| Compound | Space group | Method | Remark | Result |
|---|---|---|---|---|
| monoclinic Nd5P2O12 | #12 | ML-r2SCAN | 4f levels left out | estimated energy gap 0.00 eV |
| a-Zr0.7Hf0.3O1.22N0.52 on a GaN substrate | - | ML-r2SCAN with hybrid band edges | a learned potential made the glass; this method failed a lab check | conduction band discontinuity (insulator relative to the semiconductor) 0.71 eV |